Machine-learning estimates, not calculations

| Crystal | System | Functional | Binding energy (positive if they attract) (Fermi level at mid-gap) [eV] |
|---|---|---|---|
| baddeleyite-type HfO2 | complex formed by Hf-site Al and Hf-site Cu | surrogate HSE | 0.18 |